Surrogate-model predictions

{"compound": "film of MgI2(0001) [P-3m1] on SrZrN2(10-14) [R-3m]", "method": "ML-estimated r2SCAN+rVV10", "work of separation [J/m2]": 0.3}
{"compound": "Ce(111) deposited on Ta-ended Ta2AlC(0001)", "method": "ML-estimated r2SCAN+rVV10", "remark": "this method has passed no lab check, and failed one on pairs that react", "work of separation [J/m2]": 3.6}